W$_{18}$MoS$_{35}$ (P3m1, No. 156) by ML-HSE06 -> estimated energy band gap 1.3 eV